Neural-network predictions for possibly hypothetical materials (not simulated directly).

When Ti2Co3Sn2 in P-4m2 is calculated with ML-r²SCAN, the interband ε2 (1 eV) is 15.3.